Within ML-r²SCAN, Li2Si3Se7 (space group Pbcm) (remark: without LO-TO splitting) is found to have an ω_max(Γ) of 518 cm⁻¹.
Within ML-HSE, LaPrPa₂O₈ (space group P1̄) is found to have a high-frequency relative permittivity of 4.5.
Within ML-r2SCAN with HSE06's shift, amorphous Ti74N16Zn10 oxide (remark: a learned potential made the glass; this method failed a lab check) is found to have a predicted Tauc-plot optical bandgap of 3.9 eV.
Sr₂Fe₂Ti₄O₁₃ (space group C2/m) was studied in ML-r2SCAN+U and HSE06, where its ε(0) equals 31.
Within an ML model of the study of a defect (r2SCAN, against HSE06's band edges, with one trapped carrier's self-interaction removed), substitutional Mg on the Al site in B1 AlN (remark: further charges may be stable) is found to have a ΔH_f of the defect at E_F = E_VBM + E_g/2 in its most favorable growth limit of -1.1 eV.
Within ML-r²SCAN, CuAl₅O₈ (space group F4̄3m) is found to have a shear modulus of elasticity of 93 GPa.
LaYTeO₆ (space group P312) was studied in ML-r²SCAN, where its bulk modulus equals 129 GPa.
Ca₀.₆₂Zr₀.₃₈ metallic glass was studied in ML-r²SCAN (remark: a learned potential made the glass; the modulus is about 15% above a fully relaxed glass's), where its elastic modulus equals 24 GPa.
DyCaPt (space group I4/mmm) was studied in ML-r²SCAN, where its intrinsic resistivity at 300 K equals 49 micro-ohm cm.
the rhombohedral LiCoO₂(101̄4)/cubic SrO(100) interface was studied in ML-r2SCAN+rVV10 with HSE06 band edges, where its valence band offset (LiCoO₂ relative to SrO) equals 0.1 eV.
Within ML-r2SCAN+U, a (001)-oriented BaPr₂MgO₅ surface (space group Immm) (from the bulk band edges) (remark: 4f levels left out) is found to have an ionisation energy of 4.3 eV.
FrLiMoAs₂O₉ (space group P1̄) was studied in ML-r²SCAN, where its ε(0) equals 9.
Within ML-r2SCAN+U, a neutral missing O atom in CsMn₂V₂O₇Cl (space group Pma2) (O-rich growth conditions) is found to have a defect formation enthalpy ΔH_f of 4.4 eV.
PbBi₂O₅ (space group Pnma) was studied in ML-r²SCAN, where its direction-averaged coefficient of linear thermal expansion (CLTE) at 300 K equals 10 ×10⁻⁶ K⁻¹.
Within ML-r2SCAN+rVV10, amorphous silicon lutetium oxynitride (Si₀.₇₃Lu₀.₂₇O₀.₇₄₆N₀.₇₄₆) (remark: a learned potential made the glass) is found to have an elastic modulus of 142 GPa.
Within ML-r²SCAN, CoGaSn2Te (space group P4/mmm) is found to have a predicted VBM–CBM gap of 0.0 eV.
Within ML-r²SCAN, Bi in an hcp Co matrix (T = 750 K) is found to have a Gibbs energy of GB segregation of -1.0 eV.
Within ML-r²SCAN, HfMnSiH (space group P4/nmm) is found to have a plasma frequency of 2.3 eV.
Within ML-r2SCAN+rVV10, Li₈InGa₇Te₁₆ (space group P2) is found to have a shear modulus of elasticity of 14 GPa.
Zr15TcSe8O24 (space group P21) was studied in ML-r²SCAN, where its predicted VBM–CBM gap equals 1.3 eV.
Within ML-r²SCAN, ErTaSi (space group I4̄m2) is found to have a shear modulus of elasticity of 58 GPa.
Within ML-r2SCAN+rVV10, Mo₄W₂Se₄S₇O (space group P3m1) is found to have an E_f of -0.9 eV atom⁻¹.
Within an ML model of a learned potential, amorphous Sb49Al32Ti11La8 oxide is found to have a ρ of 4.4 g/cm3.
Rb₇NaLa₄Y₄S₁₆ (space group P2/m) was studied in ML-HSE, where its predicted VBM–CBM gap equals 3.1 eV.